Estimates, from a fitted model

# ML-estimated total thermal conductivity [W/(m K)]; ML-estimated formation enthalpy [eV/atom]; ML-estimated volume per atom [Å³]; ML-estimated fusion temperature [K]; ML-estimated bulk modulus [GPa]
BeGe2MgO6 7.4, -2.47, 10.5, 1647, 129
BF 5.1, -1.80, 14.4, 186, 5.1
ordered Mg4Ni2Sn1.5Ge1.5 20, -0.35, 18.3, 1077, 73
antimony pentafluoride 2.6, -2.26, 15.1, 374, 14.2
CaCu1.767Au0.093P2 16, -0.66, 16.2, 1380, 86
AgBS 2.4, -0.16, 15.9, 1045, 60
Bi3Sb2Au3Cl6O7 0.75, -1.05, 19.7, 830, 42.5
Pmn21 CrCs2F5 1.1, -3.08, 21, 1133, 23.2
La1.92Lu0.08C2.931 2.8, -0.35, 17.1, 1928, 91
Ba3In2As4 1.1, -0.97, 31, 1399, 39.3
Ni0.2Mg0.8O 17, -2.71, 9.3, 2662, 163
Mn0.7275Zn0.2425Cr0.02Cd0.005CO3 3.2, -1.80, 10.4, 1219, 113
LaCu1.25As1.3Si0.7 5.4, -0.79, 19.7, 1553, 91
CCdLuNbO7 1.4, -2.51, 12.3, 1521, 111
In0.06Ge0.94 11, 0.03, 23, 796, 68
SiCu2O4 5.4, -1.79, 10.6, 1477, 96
Na0.98Ag0.02F 10, -2.92, 12.6, 1161, 47.2
Bi2CaZn2 2.1, -0.40, 27, 1040, 47.2
Sb3Se13Tl11Yb2 0.35, -0.59, 29, 850, 26.5
Ge0.05Ru0.95S1.97 16, -0.69, 14.8, 1832, 185
Zn3Hg 62, -0.01, 17.0, 551, 59
Li2S3Se2TeW 1.3, -0.70, 23, 832, 22.7
P-3m1 CeZn2Sb2 3.0, -0.59, 26, 1253, 57
Rb0.94Cs0.06Cl 1.9, -2.24, 36, 950, 16.5